Estimates, from a fitted model

For each compound: ML-estimated formation enthalpy per atom [eV/atom]; ML-estimated thermal conductivity [W/(m K)]; ML-estimated melting point [K]; ML-estimated linear coefficient of thermal expansion [10⁻⁶/K]; ML-estimated Debye temperature [K]
Sn₃SO₉, -1.74, 5.5, 1403, 8.8, 375
Cs7Sn2I15Cl6, -1.22, 0.331, 658, 43.2, 101
LiWO₃, -2.28, 12.7, 1572, 12.1, 480
Cd₃La₅, -0.28, 8.0, 1074, 12.7, 153
OBF, -2.82, 7.7, 448, 25.4, 388
Ce₅S₇ (C2/m), -2.41, 1.34, 2138, 14.2, 282
Ni₂WS₄, -0.59, 3.98, 1296, 13.1, 288
Y₅Os₂, -0.25, 1.58, 1504, 10.5, 226
rubidium tetratitanate, -3.10, 2.31, 1619, 10.7, 488
CaCr₃F₁₁, -3.22, 2.00, 1261, 13.3, 443
LuH1.65O0.35 (Fm-3m), -1.28, 27.2, 1596, 13.3, 372
Co₄P, -0.27, 6.8, 1383, 11.9, 396
ZrSn₃Br₃Cl₇, -1.36, 0.53, 546, 24.7, 157
CdCo3, 0.10, 34.4, 1292, 14.8, 304
Lu2CdO4, -3.15, 4.32, 2196, 7.4, 333
Ca₄Mn₃Ge₅, -0.54, 2.72, 1457, 16.1, 322
Zr₇TeS₃, -1.24, 6.8, 2123, 9.7, 304
Ga₀.₄Ni₀.₆Pt₃, -0.19, 29.6, 1590, 11.0, 256
CsF3 (Pnma), -1.54, 0.71, 430, 39.7, 143
NdZn₃As₃, -0.65, 2.32, 1406, 12.5, 290
Se₂F (Pnma), -0.67, 1.68, 508, 31.1, 182
As₀.₁₃P₀.₈₇, -0.04, 12.0, 890, 9.3, 297
Zr₅Si₄, -1.00, 17.0, 2462, 8.9, 455
Sn₃As₂S₆, -0.37, 1.15, 803, 14.6, 213